Estimates, from a fitted model

compound | ML-estimated coefficient of linear thermal expansion [10⁻⁶/K]
FeLiSiO4 is 9
TmP is 10
Ir0.8Rh0.2 is 6.8
Al2GeO5 is 7.3
CaCu3Fe0.4O12Ti3.6 is 9
KPSO5 is 30
Ti0.8Al0.2Si2 is 11
ordered ZnSn0.5Ge0.5As2 is 7.3